compound & space group & system & theory & remark & transition level above valence band (0/-1) [eV] \\
\hline
Ta2Pd3Se8 & Pbam & interstitial H & ML-HSE & further charges may be stable & 1.13 \\